BaMgCaAg (R3m); ML-r2SCAN; mass density 3.51 g/cm^3
K2LaSc8Cu3S18 (No. 4); ML-r2SCAN; mass density 3.23 g/cm^3